These calculated values have been blurred a little, so none is exact.

For Co diffusing interstitially in tetragonal strontium titanium oxide (+3 charge state, unpaired electrons: 2) (remark: If the spin changes on the way, to 4 unpaired electrons, the barrier in HSE06 could be as low as 1.76 eV), the 3D migration barrier at the approximate DFT (r2SCAN) level of theory is about 1.45 eV.
Going by approximate DFT (r2SCAN), the E<sub>seg</sub> (relative to bulk In<sub>0.25</sub>Ga<sub>0.75</sub>As) for Se replacing As at the interface between In<sub>0.25</sub>Ga<sub>0.75</sub>As and the GaAs(001) substrate (0.78×10¹⁴ atoms/cm²) should be about 0.1 eV.
Note that the approximate DFT (r2SCAN) interface segregation energy E<sub>seg</sub> with respect to bulk Ge for substitutional Tl on Ge or Si sites at the Ge/Si(001) interface (0.84×10¹⁴ atoms/cm²) is 0.13 eV.
If you need the E<sub>seg</sub> (relative to bulk GaAs) for S replacing As at the interface between Al<sub>0.25</sub>Ga<sub>0.75</sub>As and the GaAs(001) substrate (1.56×10¹⁴ atoms/cm²), approximate DFT (r2SCAN) gives -0.04 eV.
The predicted 3D migration barrier for vacancy-mediated vanadium diffusion on the Ti sublattice in hcp titanium (remark: The search reached its limit of time before it had tried every likely hop, so a lower path is likelier than usual), using approximate DFT (r2SCAN), is 0.55 eV.
In approximate r2SCAN (VASP, relaxed, spin orbit: False), the electron SBH shift associated with a substitutional antimony impurity at the a-Ti<sub>0.50</sub>(Si,Ge)0.50-on-Si<sub>0.5</sub>Ge<sub>0.5</sub> contact (sample 16, atomic plane 5, Si site 1, first shell of 3 Ge and 1 Si) is -0.9 eV.
If you need the highest saddle-point energy for solute jumps for migration of the F<sub>O</sub>–V<sub>O</sub> pair in rutile germanium oxide (+1 charge state), approximate DFT (r2SCAN) gives 3.90 eV.
Approximate HSE06 with spin–orbit coupling predicts the ΔE<sub>c</sub> (Si<sub>0.78125</sub>Ge<sub>0.21875</sub> relative to Si) for the junction between Si and Si<sub>1−x</sub>Ge<sub>x</sub> (x = 0.21875), coherently strained to (001)-oriented Si<sub>0.75</sub>Ge<sub>0.25</sub> to be 0.5 eV.
In the case of ML GaS/Co(10-10), the ideal work of separation (unrelaxed) from approximate r2SCAN+rVV10 is about 0.5 J/m^2.
